Machine-learning estimates, not calculations

a Zn(0001)/RuB2(210) stack was studied in ML-predicted r2SCAN+rVV10 (remark: this method has passed no lab check, and failed one on pairs that react), where its interfacial cleavage energy equals 2.3 J/m^2. Within ML-predicted r2SCAN+rVV10, a Ti8C5(01-12) [R-3m]/AlB2(10-12) [P6/mmm] stack is found to have a work of separation (WoS) of 3.6 J/m^2. Pm-3m HoMg(100) on Fm-3m NaCl(110) was studied in ML-predicted r2SCAN+rVV10 (remark: this method failed a lab check: work of separation), where its work of separation (WoS) equals 0.7 J/m^2. a K3P(0001) [P63/mmc]/RuGa2(001) [Fddd] stack was studied in ML-predicted r2SCAN+rVV10, where its work of separation (WoS) equals 0.8 J/m^2.